PaPt3Cs2Se6 in #69 was studied in ML-r2SCAN+rVV10 and PBEsol+U, where its total (electronic + ionic) dielectric constant equals 12.2. SnSeCNCl in #11 was studied in ML-DFT (r2SCAN), where its total (electronic + ionic) dielectric constant equals 21.6. Within ML-r2SCANh, In2AlN3 in Cc is found to have a total (electronic + ionic) dielectric constant of 10.5. Mn3Cu2O8 in #12 was studied in ML-r2SCAN+U and HSE06, where its total (electronic + ionic) dielectric constant equals 13.3. VTaCaBaO7 in #160 was studied in ML-DFT (r2SCAN), where its total (electronic + ionic) dielectric constant equals 46.7. Re2NiO5 in #60 was studied in ML-r2SCANh, where its total (electronic + ionic) dielectric constant equals 15.0. Within ML-r2SCAN and r2SCAN+rVV10, La2S3 (dilanthanum trisulfide) in #36 is found to have a total (electronic + ionic) dielectric constant of 18.3. Ni2FeP2O8 in #2 was studied in ML-r2SCAN+U and HSE06, where its total (electronic + ionic) dielectric constant equals 7.6. SnNa8Si6O18 in #166 was studied in ML-DFT (r2SCAN), where its total (electronic + ionic) dielectric constant equals 7.6. Mg2S2O4 in #14 was studied in ML-DFT (r2SCAN), where its total (electronic + ionic) dielectric constant equals 6.21. MnFeB2O6 in #2 was studied in ML-r2SCAN+U and HSE06, where its total (electronic + ionic) dielectric constant equals 11.8. ZnMg3CsAs3 in #194 was studied in ML-r2SCAN and r2SCAN+rVV10, where its total (electronic + ionic) dielectric constant equals 12.8. Within ML-r2SCAN and r2SCAN+rVV10, Th3P4-type Th3Sb4 is found to have a total (electronic + ionic) dielectric constant of 36.6. CdTiO3 (cadmium metatitanate) in #160 was studied in ML-DFT (r2SCAN), where its total (electronic + ionic) dielectric constant equals 57.4. CoSnO3 (cobalt metastannate) in #161 was studied in ML-r2SCAN+U and PBEsol+U, where its total (electronic + ionic) dielectric constant equals 12.9. Within ML-r2SCAN+U and HSE06, PbBaSi2O6 in #4 is found to have a total (electronic + ionic) dielectric constant of 9.9. NiBa4Fr2P8 in #62 was studied in ML-r2SCAN+rVV10, where its total (electronic + ionic) dielectric constant equals 15.0. Eu4Ac2Ba9O18 in #146 was studied in ML-DFT (r2SCAN), where its total (electronic + ionic) dielectric constant equals 27.9. NiSrO2 in #19 was studied in ML-DFT (r2SCAN), where its total (electronic + ionic) dielectric constant equals 12.4. Within ML-DFT (r2SCAN), TiAg2BaO4 in #23 is found to have a total (electronic + ionic) dielectric constant of 13.9. AgNd2SbSe5 in #62 was studied in ML-r2SCAN+rVV10, where its total (electronic + ionic) dielectric constant equals 36.7. Within ML-r2SCAN+rVV10, AgAlS2 (silver thioaluminate) in #140 is found to have a total (electronic + ionic) dielectric constant of 9.4. Cr2Ba5O10 in #9 was studied in ML-r2SCAN+U and PBEsol+U, where its total (electronic + ionic) dielectric constant equals 19.7. Within ML-DFT (r2SCAN), Mg2Cd4H9F3 in I-4 is found to have a total (electronic + ionic) dielectric constant of 12.2.